| formula | space group | functional | remark | result |
|---|---|---|---|---|
| NaZn3(CO3)4 | P-3m1 | ML-r²SCAN0 | - | ΔH_f -1.58 eV/atom |
| Pb₄AmEu₂O₉ | I4/mmm | ML-HSE06 | - | predicted E_gap 0.52 eV |
| AlTi₂HfN₅ | R3m | ML-r2SCAN | - | predicted E_gap 0.29 eV |
| Ge/AlₓGa₁₋ₓAs (x = 0.0625) heterojunction, coherently strained to (001)-oriented Al₀.₃₁₂₅Ga₀.₆₈₇₅P | - | ML-HSE06 + spin-orbit coupling | this method failed a lab check | CBM of Al₀.₀₆₂₅Ga₀.₉₃₇₅As relative to Ge 0.14 eV |